amorphous P0.8Dy0.2O1.67N0.42/Si by ML-r2SCAN with hybrid band edges (remark: a learned potential made the glass; this method failed a lab check; 4f levels left out) → electron tunneling barrier 3.38 eV
amorphous Ti0.6Ge0.4O2 on Si by ML-r2SCAN with hybrid band edges (remark: a learned potential made the glass; this method failed a lab check) → electron tunneling barrier 0.63 eV
amorphous NdScO3 on 4H-SiC by ML-r2SCAN with hybrid band edges (remark: a learned potential made the glass; this method failed a lab check; 4f levels left out) → electron tunneling barrier 0.19 eV
amorphous Dy0.6Si0.4O1.7/GaAs by ML-r2SCAN with hybrid band edges (remark: a learned potential made the glass; this method failed a lab check; 4f levels left out) → electron tunneling barrier 2.57 eV
amorphous Si0.8Ca0.2O1.8 on Ge by ML-r2SCAN with hybrid band edges (remark: a learned potential made the glass; this method failed a lab check) → electron tunneling barrier 3.98 eV
amorphous Nb0.8Zr0.2O2.4/1L-WSe2 by ML-r2SCAN with hybrid band edges (remark: a learned potential made the glass; this method failed a lab check) → electron tunneling barrier -0.32 eV
amorphous Si0.6Pr0.4O1.8 on Si by ML-r2SCAN with hybrid band edges (remark: a learned potential made the glass; this method failed a lab check; 4f levels left out) → electron tunneling barrier 2.35 eV
amorphous P0.6Si0.4O2.3/GaN by ML-r2SCAN with hybrid band edges (remark: a learned potential made the glass; this method failed a lab check) → electron tunneling barrier 4.55 eV
amorphous Zr0.6Hf0.4O2 on Ga2AsSb by ML-r2SCAN with hybrid band edges (remark: a learned potential made the glass; this method failed a lab check) → electron tunneling barrier 2.14 eV
amorphous Ca0.6Ga0.4O1.2 on Si by ML-r2SCAN with hybrid band edges (remark: a learned potential made the glass; this method failed a lab check) → electron tunneling barrier 0.77 eV
amorphous TaO1.52N0.65/1L-MoTe2 by ML-r2SCAN with hybrid band edges (remark: a learned potential made the glass; this method failed a lab check) → electron tunneling barrier 0.18 eV
amorphous Zn0.6Y0.4O1.2/GaN by ML-r2SCAN with hybrid band edges (remark: a learned potential made the glass; this method failed a lab check) → electron tunneling barrier 0.13 eV
amorphous Nb0.7Hf0.3O2.35/Ge7Sn by ML-r2SCAN with hybrid band edges (remark: a learned potential made the glass; this method failed a lab check) → electron tunneling barrier 1.67 eV
amorphous Zr0.6Pr0.4O1.8 on 4H-SiC by ML-r2SCAN with hybrid band edges (remark: a learned potential made the glass; this method failed a lab check; 4f levels left out) → electron tunneling barrier 0.28 eV
amorphous TiSiO4 on 4H-SiC by ML-r2SCAN with hybrid band edges (remark: a learned potential made the glass; this method failed a lab check) → electron tunneling barrier 0.66 eV
amorphous Al0.7Tm0.3O1.5/4H-SiC by ML-r2SCAN with hybrid band edges (remark: a learned potential made the glass; this method failed a lab check; 4f levels left out) → electron tunneling barrier 0.84 eV
amorphous In0.7Si0.3O1.2N0.3/GaN by ML-r2SCAN with hybrid band edges (remark: a learned potential made the glass; this method failed a lab check) → electron tunneling barrier -0.70 eV
amorphous Ge0.9Sn0.1O2/GaN by ML-r2SCAN with hybrid band edges (remark: a learned potential made the glass; this method failed a lab check) → electron tunneling barrier 0.43 eV
amorphous Hf0.9Al0.1O1.19P0.51/GaN by ML-r2SCAN with hybrid band edges (remark: a learned potential made the glass; this method failed a lab check) → electron tunneling barrier 1.08 eV
amorphous Ca0.9Mg0.1O/GaN by ML-r2SCAN with hybrid band edges (remark: a learned potential made the glass; this method failed a lab check) → electron tunneling barrier 1.04 eV
amorphous YO1.29N0.14/4H-SiC by ML-r2SCAN with hybrid band edges (remark: a learned potential made the glass; this method failed a lab check) → electron tunneling barrier -0.15 eV
amorphous InO1.29N0.14/4H-SiC by ML-r2SCAN with hybrid band edges (remark: a learned potential made the glass; this method failed a lab check) → electron tunneling barrier -1.85 eV
amorphous B2Hf2O7/InGaAs2 by ML-r2SCAN with hybrid band edges (remark: a learned potential made the glass; this method failed a lab check) → electron tunneling barrier 3.55 eV
amorphous Ti0.9Hf0.1O2/GaN by ML-r2SCAN with hybrid band edges (remark: a learned potential made the glass; this method failed a lab check) → electron tunneling barrier 0.65 eV
amorphous Ga0.7P0.3O1.8/GaN by ML-r2SCAN with hybrid band edges (remark: a learned potential made the glass; this method failed a lab check) → electron tunneling barrier 1.77 eV
amorphous Ta0.8Si0.2O1.37N0.15/GaN by ML-r2SCAN with hybrid band edges (remark: a learned potential made the glass; this method failed a lab check) → electron tunneling barrier 1.13 eV
amorphous Sr0.7Si0.3O1.3/InGaSb2 by ML-r2SCAN with hybrid band edges (remark: a learned potential made the glass; this method failed a lab check) → electron tunneling barrier 2.87 eV
amorphous Lu0.6Nd0.4O1.5/4H-SiC by ML-r2SCAN with hybrid band edges (remark: a learned potential made the glass; this method failed a lab check; 4f levels left out) → electron tunneling barrier -0.07 eV
amorphous Al0.7La0.3O0.91N0.39/GaN by ML-r2SCAN with hybrid band edges (remark: a learned potential made the glass; this method failed a lab check) → electron tunneling barrier 1.67 eV
amorphous Ga0.6Sc0.4O1.5/InAlAs2 by ML-r2SCAN with hybrid band edges (remark: a learned potential made the glass; this method failed a lab check) → electron tunneling barrier 0.65 eV
amorphous Hf0.9Si0.1O2 on GaN by ML-r2SCAN with hybrid band edges (remark: a learned potential made the glass; this method failed a lab check) → electron tunneling barrier 2.10 eV
amorphous Au0.7Hf0.3O1.41N0.16/InAs by ML-r2SCAN with hybrid band edges (remark: a learned potential made the glass; this method failed a lab check) → electron tunneling barrier 1.94 eV